Machine-learning estimates for possibly hypothetical materials (not simulated directly).

With ML-r2SCAN, we obtain for crystalline Zr<sub>3</sub>Mg/amorphous HfO<sub>2</sub>, with 2 interfacial O atoms per nm² (remark: a learned potential made the glass; this method failed a lab check) an effective metal work function of 3.52 eV.

Calculations on TlV/amorphous SiO<sub>2</sub> with ML-r2SCAN (remark: a learned potential made the glass; this method failed a lab check) yield an effective metal work function of 3.87 eV.

With ML-r2SCAN, we obtain for Ir<sub>3</sub>Au/amorphous SiO<sub>2</sub> (remark: a learned potential made the glass; this method failed a lab check) an effective metal work function of 4.77 eV.

With ML-r2SCAN, we obtain for Ta3Sc on amorphous ZrO2 with 2 O/nm² between them (remark: a learned potential made the glass; this method failed a lab check) an effective metal work function of 3.68 eV.

Calculations on TiSi<sub>3</sub>/amorphous HfO<sub>2</sub>, with 2 interfacial O atoms per nm² with ML-r2SCAN (remark: a learned potential made the glass; this method failed a lab check) yield an effective metal work function of 3.97 eV.

Calculations on In3Ga on amorphous SiO2 with ML-r2SCAN (remark: a learned potential made the glass; this method failed a lab check) yield an effective metal work function of 3.99 eV.

With ML-r2SCAN, we obtain for Au<sub>3</sub>Nb/amorphous Al<sub>2</sub>O<sub>3</sub>, with 4.5 interfacial O atoms per nm² (remark: a learned potential made the glass; this method failed a lab check) an effective metal work function of 5.61 eV.

With ML-r2SCAN, we obtain for Os<sub>3</sub>Ir/amorphous ZrO<sub>2</sub> (remark: a learned potential made the glass; this method failed a lab check) an effective metal work function of 4.55 eV.

With ML-r2SCAN, we obtain for crystalline Hf3V on amorphous Al2O3 (remark: a learned potential made the glass; this method failed a lab check) an effective metal work function of 3.58 eV.

Calculations on Tl<sub>3</sub>Mn/amorphous Al<sub>2</sub>O<sub>3</sub> with ML-r2SCAN (remark: a learned potential made the glass; this method failed a lab check) yield an effective metal work function of 3.84 eV.

Calculations on Cr<sub>3</sub>Ir/amorphous SiO<sub>2</sub> with ML-r2SCAN (remark: a learned potential made the glass; this method failed a lab check) yield an effective metal work function of 4.27 eV.

Calculations on SiPt/amorphous Al<sub>2</sub>O<sub>3</sub> with ML-r2SCAN (remark: a learned potential made the glass; this method failed a lab check) yield an effective metal work function of 4.47 eV.

Calculations on crystalline MoRhC<sub>2</sub>/amorphous HfO<sub>2</sub> with ML-r2SCAN (remark: a learned potential made the glass; this method failed a lab check) yield an effective metal work function of 4.52 eV.

Calculations on Co<sub>3</sub>Mn/amorphous HfO<sub>2</sub> with ML-r2SCAN (remark: a learned potential made the glass; this method failed a lab check) yield an effective metal work function of 4.22 eV.

With ML-r2SCAN, we obtain for largely disordered IrTi/amorphous Al<sub>2</sub>O<sub>3</sub>, with 7 interfacial O atoms per nm² (remark: a learned potential made the glass; this method failed a lab check) an effective metal work function of 4.70 eV.

With ML-r2SCAN, we obtain for Pt<sub>3</sub>Ir/amorphous HfO<sub>2</sub>, with 4.5 interfacial O atoms per nm² (remark: a learned potential made the glass; this method failed a lab check) an effective metal work function of 5.92 eV.

With ML-r2SCAN, we obtain for In3Pt on amorphous HfO2 with 7 O/nm² between them (remark: a learned potential made the glass; this method failed a lab check) an effective metal work function of 4.99 eV.

Calculations on Ta3V on amorphous Al2O3 with ML-r2SCAN (remark: a learned potential made the glass; this method failed a lab check) yield an effective metal work function of 3.84 eV.

With ML-r2SCAN, we obtain for Ru<sub>3</sub>Al/amorphous HfO<sub>2</sub> (remark: a learned potential made the glass; this method failed a lab check) an effective metal work function of 4.19 eV.

With ML-r2SCAN, we obtain for crystalline ScV on amorphous Al2O3 (remark: a learned potential made the glass; this method failed a lab check) an effective metal work function of 3.32 eV.

With ML-r2SCAN, we obtain for crystalline V<sub>3</sub>WN<sub>4</sub>/amorphous HfO<sub>2</sub> (remark: a learned potential made the glass; this method failed a lab check) an effective metal work function of 3.94 eV.

With ML-r2SCAN, we obtain for CoZn on amorphous SiO2 (remark: a learned potential made the glass; this method failed a lab check) an effective metal work function of 3.88 eV.

With ML-r2SCAN, we obtain for largely disordered W<sub>3</sub>La/amorphous Al<sub>2</sub>O<sub>3</sub> (remark: a learned potential made the glass; this method failed a lab check) an effective metal work function of 3.44 eV.

Calculations on crystalline Ru3YN4 on amorphous ZrO2 with ML-r2SCAN (remark: a learned potential made the glass; this method failed a lab check) yield an effective metal work function of 3.92 eV.